# Values estimated by a neural network

crystal & symmetry & functional & estimated Eg [eV] \\
\hline
K2Eu3Sn5B5Rh5 & Amm2 & ML-r²SCAN & 0.00 \\